Learned estimates of DFT results for known or invented materials (not simulated directly):

With ML-r²SCAN+rVV10, we obtain for TaTeS in bilayer form (remark: this method failed a lab check) a work of separation of 0.36 J/m². With ML-r2SCAN, we obtain for CrTi6S12 (C2/m) a mean linear thermal expansion at 300 K of 14 ppm/K. With ML-r2SCAN, we obtain for Sr4CaZn (P4/mmm) a plasma frequency of 3.0 eV. With ML-PBEsol, we obtain for La3GeSbTe (R-3m) a resistivity at 300 K of 48 μΩ cm. Calculations on Sr0.5Ba0.5ZrO3/Pb0.5Ca0.5TiO3 (substrate: Sr0.5Ca0.5Hf0.25Sn0.75O3(001)) with an ML model of a dielectric-dependent hybrid + SOC (remark: this method failed a lab check) yield a hole barrier from the first layer into the second of -1.7 eV. With ML-HSE06 + SOC, we obtain for Ga0.25In0.75As/Hg0.5Zn0.1875Mg0.3125S0.1875Se0.8125 (substrate: InP(001)) (remark: this method failed a lab check) a hole barrier from the first layer into the second of 0.8 eV. With ML-r2SCAN, we obtain for the (11-20) surface of Ca4Mg3H14 (P-62m) a surface energy of 0.6 J/m². Calculations on Al(OH)3 (ATH) (P21/c) with ML-r2SCAN yield a formation energy of -1.9 eV per atom. With ML-r2SCAN, we obtain for the (111) face of KVO2(HPO4) (Pbca) (from the bulk band edges) an ionization potential of 7.3 eV. With ML-r2SCAN, we obtain for Hf4NiSi (I422) a bulk modulus of 142 GPa. Calculations on a film of ThNi2(0001) on Ca4Bi2O(001), coincidence cell 2 with ML-r²SCAN+rVV10 with HSE06 band edges (remark: this method failed a lab check) yield an electron barrier of 0.7 eV. Calculations on AgSbO3 (silver metaantimonate) (C2/m) with ML-r2SCAN (remark: without LO-TO splitting) yield a highest zone-center phonon frequency of 705 cm⁻¹.